compound  symmetry  system  theory  remark  result
BaO2Sn  Cmcm, orthorhombic  -  ML-r2SCAN meta-GGA  -  shear modulus 24.5 GPa
BNi(101) slab  Pnma, orthorhombic  -  ML-r2SCAN meta-GGA  -  adsorption energy of O by r2SCAN -0.75 eV
Er3InS6  Cmc2_1, orthorhombic  vacancy on the In sublattice  ML-HSE06 hybrid DFT  further charges may be stable; 4f levels left out  transition level above valence band (0/-1) 1.01 eV
Ta(110) on a W-terminated WC(0001) substrate  -  -  ML-r2SCAN+rVV10  this method failed a lab check  work of separation 5.60 J/m²